Surrogate-model predictions

AlInN$_{2}$(110) [wurtzite (10-10)]/MgPSe$_{3}$(0001)
functional: ML-estimated r2SCAN+rVV10
ideal work of separation (W$_{sep}$): 0.51 J/m²

Ni(001) bonded to Si-terminated W5Si3-type Mo$_{5}$Si$_{3}$(110)
functional: ML-estimated r2SCAN+rVV10
remark: this method has passed no lab check, and failed one on pairs that react
separation work: 4.57 J/m²

Ag(110)/HfO$_{2}$(010) (Pbca)
functional: ML-estimated r2SCAN+rVV10
remark: this method failed a lab check: work of separation
ideal work of separation (W$_{sep}$): 0.9 J/m²

Ni$_{3}$C(10$\bar{1}$4)/FePt(101)
functional: ML-estimated r2SCAN+rVV10
ideal work of separation (W$_{sep}$): 3.79 J/m²

CaZn$_{2}$As$_{2}$(10$\bar{1}$1)/PbI$_{2}$(0001)
functional: ML-estimated r2SCAN+rVV10
ideal work of separation (W$_{sep}$): 0.25 J/m²

NiSb$_{2}$(010)/TaIr$_{3}$(100)
functional: ML-estimated r2SCAN+rVV10
ideal work of separation (W$_{sep}$): 3.17 J/m²

Nb(111)/WC(10$\bar{1}$0)
functional: ML-estimated r2SCAN+rVV10
ideal work of separation (W$_{sep}$): 4.7 J/m²

NbP(101)/Ti$_{2}$N(110)
functional: ML-estimated r2SCAN+rVV10
ideal work of separation (W$_{sep}$): 4.79 J/m²

Hf$_{2}$Si(211)/ScSi(010)
functional: ML-estimated r2SCAN+rVV10
ideal work of separation (W$_{sep}$): 2.92 J/m²

MgI$_{2}$(0001)/La$_{2}$O$_{2}$Te(101)
functional: ML-estimated r2SCAN+rVV10
ideal work of separation (W$_{sep}$): 0.24 J/m²

CaAg(001)/MoP$_{2}$(010)
functional: ML-estimated r2SCAN+rVV10
ideal work of separation (W$_{sep}$): 1.88 J/m²

PtGe$_{2}$(010)/ScAl$_{3}$N$_{4}$(010) [wurtzite (11-20)]
functional: ML-estimated r2SCAN+rVV10
remark: this method failed a lab check: work of separation
ideal work of separation (W$_{sep}$): 1.7 J/m²

Pm-3m Ca3BiN(110) on Pnma LaYO3(100)
functional: ML-estimated r2SCAN+rVV10
ideal work of separation (W$_{sep}$): 0.8 J/m²

Pnma PbBr2(001) on F-43m AgI(111)A
functional: ML-estimated r2SCAN+rVV10
ideal work of separation (W$_{sep}$): 0.3 J/m²

Hf$_{3}$AlN(001)/GaSe(0001) (P6$_{3}$/mmc)
functional: ML-estimated r2SCAN+rVV10
remark: this method failed a lab check: work of separation
ideal work of separation (W$_{sep}$): 1.16 J/m²

V$_{5}$Si$_{3}$(100)/SnTe(110)
functional: ML-estimated r2SCAN+rVV10
remark: this method failed a lab check: work of separation
ideal work of separation (W$_{sep}$): 2.62 J/m²